Surrogate-model predictions

formula  theory  remark  interfacial work of separation [J m-2]
Ru₄Si₃(001)/BeO(101̄0)  estimated r2SCAN+rVV10  this method failed a lab check: work of separation  0.99
InGa₃N₄(010) [wurtzite (11-20)]/CaHBr(001)  estimated r2SCAN+rVV10  -  0.54
Ti₃AlC(110)/ZnRh₂O₄(100)  estimated r2SCAN+rVV10  this method failed a lab check: work of separation  6.38
Pm-3m LaSn3(111) on I4/mmm TaNi2(110)  estimated r2SCAN+rVV10  -  2.79
Cu(110)/InGaSb₂(112) [zincblende (110)]  estimated r2SCAN+rVV10  this method failed a lab check: work of separation  2.02
HfW₂(111)/Hf(0001)  estimated r2SCAN+rVV10  -  6.23
Co₂FeAl(110)/LaS(100)  estimated r2SCAN+rVV10  -  1.9
ScB₁₂(111)/Na₃As(101̄0)  estimated r2SCAN+rVV10  this method failed a lab check: work of separation  1.25
TiSe(101̄0)/Y₆WO₁₂(011̄2)  estimated r2SCAN+rVV10  this method failed a lab check: work of separation  1.34
I4/mmm TiH2(112) on Fm-3m MnO(100)  estimated r2SCAN+rVV10  this method failed a lab check: work of separation  1.83
monoclinic MoO₂(100)/Zn₂PN₃(100)  estimated r2SCAN+rVV10  this method failed a lab check: work of separation  2.17
In(101)/TmAu(100)  estimated r2SCAN+rVV10  -  2.24
TiB(001)/Th(110)  estimated r2SCAN+rVV10  -  3.53
Ni₃P(110)/KO(010)  estimated r2SCAN+rVV10  this method failed a lab check: work of separation  0.57
Pm-3m LaCd(100) on Im-3m Li(110)  estimated r2SCAN+rVV10  -  1.38
ZrB₂(0001)/Hf₂Si(211)  estimated r2SCAN+rVV10  -  5.02
Im-3m Nb(110) on Pm-3m BaSnO3(110)  estimated r2SCAN+rVV10  this method failed a lab check: work of separation  3.35
Ru₇B₃(101̄0)/MnAs(101̄1)  estimated r2SCAN+rVV10  -  3.36
LaNbO₄(010)/ThCu₂P₂(101̄1)  estimated r2SCAN+rVV10  -  0.99
UO₃(110)/MgAl₂C₂(0001)  estimated r2SCAN+rVV10  -  1.32
HfTe₂(0001)/Sc₂O₂S(0001)  estimated r2SCAN+rVV10  this method failed a lab check: work of separation  0.28
Zr₅Te₆(101̄0)/SrBr₂(100)  estimated r2SCAN+rVV10  this method failed a lab check: work of separation  0.77
I-4 Cu2ZnSnSe4(100) on Fm-3m PbS(100)  estimated r2SCAN+rVV10  -  0.38
Fm-3m ThN(100) on Im-3m W(100)  estimated r2SCAN+rVV10  -  2.91